# ML estimates for known or invented materials (not calculations)

MnNbB4 (space group P6/mmm, no. 191) was studied in ML-r²SCAN, where its g(EF) equals 0.257 per eV per atom. Within ML-r²SCAN, RuThBa2O6 (space group Fm-3m, no. 225) is found to have a g(EF) of 0.231 per eV per atom. Within ML-r²SCAN, Sr2MgAu3Zn4 (space group P-4m2) is found to have a g(EF) of 0.483 per eV per atom. Within ML-r²SCAN, Bi8S3 (space group R-3m, no. 166) is found to have a g(EF) of 0.086 per eV per atom.